TmSc3O6 (space group P-6m2) by ML-HSE06 (remark: 4f levels left out) => estimated band-gap energy 4.41 eV
rhombohedral Y<sub>3</sub>MgRh<sub>8</sub> intermetallic (space group R3m, #160) by ML-r2SCAN => enthalpy of formation -0.66 eV per atom
orthorhombic Zn<sub>3</sub>PN (space group Cmcm, #63) by ML-r2SCAN => enthalpy of formation -0.11 eV per atom
Tl3PO4 (space group I-43m) by ML-r2SCAN => estimated band-gap energy 2.80 eV